Estimates for ideal, clean interfaces

With ML-estimated r²SCAN+rVV10, we obtain for Pb₂O₃(10-1) with a TaN(10-11) [P-6m2] overlayer (remark: this method failed a lab check: work of separation) a work per unit area to separate the interface into two free surfaces of 5.26 J/m^2.

Calculations on BaI₂(101) with a Cr(100) overlayer with ML-estimated r²SCAN+rVV10 (remark: this method failed a lab check: work of separation) yield a work per unit area to separate the interface into two free surfaces of 0.44 J/m^2.

Calculations on LaPd₃(111) with a β-W(110) overlayer with ML-estimated r²SCAN+rVV10 yield a work per unit area to separate the interface into two free surfaces of 3.54 J/m^2.

With ML-estimated r²SCAN+rVV10, we obtain for hexagonal CdSe(10-10) with a HoTe(100) overlayer (remark: this method failed a lab check: work of separation) a work per unit area to separate the interface into two free surfaces of 0.71 J/m^2.

With ML-estimated r²SCAN+rVV10, we obtain for Ga₂Te₅(101) with a NdRhO₃(100) overlayer a work per unit area to separate the interface into two free surfaces of 1.25 J/m^2.

With ML-estimated r²SCAN+rVV10, we obtain for Ni₃N(10-11) with a FePt(100) overlayer a work per unit area to separate the interface into two free surfaces of 4.22 J/m^2.

Calculations on the BaO-terminated BaTiO₃(001) (cubic perovskite type)/Tl(0001) interface with ML-estimated r²SCAN+rVV10 (remark: this method failed a lab check: a work of adhesion's change between two substrates) yield a reversible work per unit area to separate the interface into two free surfaces of 0.42 J/m^2.

With ML-estimated r²SCAN+rVV10, we obtain for YbIn(111) with a Mo₂C(010) overlayer a work per unit area to separate the interface into two free surfaces of 3.12 J/m^2.

With ML-estimated r²SCAN+rVV10, we obtain for Pm-3m ScAl3(111) on Fm-3m Pt(100) a work per unit area to separate the interface into two free surfaces of 5.23 J/m^2.

With ML-estimated r²SCAN+rVV10, we obtain for NbIr₃(110) with a Pd₃Te₂(010) overlayer a work per unit area to separate the interface into two free surfaces of 3.63 J/m^2.

With ML-estimated r²SCAN+rVV10, we obtain for Pm-3n V3Si(100) on Ibam V6Si5(010) a work per unit area to separate the interface into two free surfaces of 4.51 J/m^2.

With ML-estimated r²SCAN+rVV10, we obtain for P213 CoSi(100) on Fm-3m ScB12(110) a work per unit area to separate the interface into two free surfaces of 3.47 J/m^2.